{"compound": "Ra₃Ca₂Si₂As₆", "space_group": "C2/c", "system": "calcium vacancy (V_Ca), growth conditions most conducive to defect formation", "method": "ML-r2SCAN with HSE06 band edges", "remark": "further charges may be stable", "formation energy at the VBM for charge state -1 [eV]": 2.30}
{"compound": "Ag₂CaSiS₄", "space_group": "I4̄", "method": "ML-DFT-HSE06", "magnetic moment [μB per atom]": 0.000}